Surrogate-model predictions

Q: What does ML-hybrid DFT (HSE06) give for a defect pair of Sr replacing Sn and interstitial Na in romarchite (SnO)?
A: The complex binding energy (Sr_Sn^{×} + Na_i^{•} -> (Sr_Sn-Na_i)^{•}, > 0 is attractive) is 0.04 eV.

Q: What does ML-estimated hybrid DFT (HSE06) give for a defect pair of Ga replacing S and Sn replacing W in 2H-WS2 in P63/mmc, hexagonal?
A: The complex binding energy (EF at midgap, > 0 is attractive) is 0.96 eV.